Machine-learning estimates, not calculations

## Pnma SrSnO3(010) on P42/nmc ZrO2(001)
ML-estimated r2SCAN+rVV10 results
work of separation: 1.66 J/m²

## tetragonal Ga₂AsP(001) [zincblende (100)] deposited on defect chalcopyrite ZnAl₂Se₄(100)
ML-estimated r2SCAN+rVV10 results
work of separation: 0.78 J/m²

## tetragonal Cu₂ZnGeSe₄(001) deposited on monoclinic Al₂O₃(100)
ML-estimated r2SCAN+rVV10 results
work of separation: 0.43 J/m²

## CrB-type TaB(010) deposited on trigonal Ni₂In₃(0001)
ML-estimated r2SCAN+rVV10 results
work of separation: 3.55 J/m²

## P63/mmc Sr(0001) on P63/mmc Hf3Al3C5(0001)
ML-estimated r2SCAN+rVV10 results
work of separation: 1.58 J/m²

## tetragonal CuAu(001) deposited on rhombohedral NaInSe₂(011̄2)
ML-estimated r2SCAN+rVV10 results
remark: this method failed a lab check: work of separation
work of separation: 1.24 J/m²

## CrB-type NiB(111) deposited on hexagonal BN(0001)
ML-estimated r2SCAN+rVV10 results
remark: this method failed a lab check: work of separation
work of separation: 0.37 J/m²

## body-centered tetragonal In(110) deposited on tetragonal Cu₂HgGeS₄(110)
ML-estimated r2SCAN+rVV10 results
remark: this method failed a lab check: work of separation
work of separation: 1 J/m²